Machine-learning estimates, not calculations

compound; functional; work of separation [J/m²]
Pnma SrZrO3(010) on C2/m Ga2O3(100); ML-estimated r2SCAN+rVV10; 1.95
PdCu3(110) with a TaB2(10-12) overlayer; ML-estimated r2SCAN+rVV10; 3.86